Approximate values from a learned model for possibly hypothetical materials (not simulated directly).

V7Ga2Os6Rh6 in Fm-3m was studied in ML-DFT-PBEsol, where its K_0 equals 287 GPa.
Within ML-r2SCAN+U, Au3BO3 in R-3c is found to have a K_0 of 61 GPa.
PdAl31O48 in R3 was studied in ML-DFT-r2SCAN, where its K_0 equals 253 GPa.
Within ML-r2SCAN+U, InNiO2 in P4/mmm is found to have a K_0 of 160 GPa.
Within ML-DFT-r2SCAN, TiIn2Ni2Sn6 in Pmma is found to have a K_0 of 73 GPa.
Within ML-DFT-r2SCAN, Y3Ga6Ag2Sn6Sb4 in Immm is found to have a K_0 of 62 GPa.
MgTiPt in P-3m1 was studied in ML-DFT-r2SCAN, where its K_0 equals 120 GPa.
Within ML-DFT-r2SCAN, PrOsSi3 in I4mm is found to have a K_0 of 132 GPa.